Values estimated by a neural network (not simulated directly)

ML-r2SCAN run on non-crystalline Si-La-O-N (cation ratio Si:La = 73:27, N/(N+O) = 0.21) (remark: a learned potential made the glass) finished: estimated electronic gap counting tail states = 3.5 eV
ML-r2SCAN+D3 run on a-Si15As11Te74 (remark: a learned potential made the glass) finished: estimated band gap Eg excluding band-tail states = 1.1 eV
ML-r2SCAN+D3 run on a-Si24Te4Se54S18 (remark: a learned potential made the glass) finished: estimated band gap Eg excluding band-tail states = 2.0 eV
ML-r2SCAN+D3 run on amorphous Ga21As26Se53 (remark: a learned potential made the glass) finished: estimated band gap Eg excluding band-tail states = 1.7 eV
ML-r2SCAN run on amorphous 50SiO2-21.9La2O3-25SrO-3.1Al2O3 (mol%) (remark: a learned potential made the glass) finished: estimated electronic gap counting tail states = 4.4 eV
ML-r2SCAN run on a-Si0.86Al0.14O1.175N0.503 (remark: a learned potential made the glass) finished: estimated electronic gap counting tail states = 3.9 eV
ML-r2SCAN run on a-Si0.42Al0.29Ta0.29ON0.667 (remark: a learned potential made the glass) finished: estimated electronic gap counting tail states = 2.6 eV
ML-HSE06 run on a-Ta0.46Si0.37Al0.17O1.752N0.262 (remark: a learned potential made the glass) finished: estimated electronic gap counting tail states = 3.9 eV
ML-HSE06 run on amorphous 57.5Sc2O3-42.5GeO2 (mol%) (remark: a learned potential made the glass) finished: estimated electronic gap counting tail states = 5.0 eV
ML-r2SCAN+D3 run on a-As47Te33Se20 (remark: a learned potential made the glass) finished: estimated band gap Eg excluding band-tail states = 1.2 eV
ML-HSE06 run on amorphous 91.3SiO2-8.7Y2O3 (mol%) (remark: a learned potential made the glass) finished: estimated electronic gap counting tail states = 6.0 eV
ML-r2SCAN run on a-Si0.95Sc0.05O1.693N0.188 (remark: a learned potential made the glass) finished: estimated electronic gap counting tail states = 3.9 eV
ML-HSE06 run on amorphous Si78Ti22 oxide (remark: a learned potential made the glass) finished: estimated electronic gap counting tail states = 5.1 eV
ML-HSE06 run on amorphous Sb16Ga12S72 (remark: a learned potential made the glass) finished: estimated band gap Eg excluding band-tail states = 1.9 eV
ML-HSE06 run on a-Ti0.55Si0.45O1.687N0.209 (remark: a learned potential made the glass) finished: estimated electronic gap counting tail states = 3.4 eV
ML-HSE06 run on amorphous Si55Al29Sc16 oxynitride with 23% N (remark: a learned potential made the glass) finished: estimated electronic gap counting tail states = 4.4 eV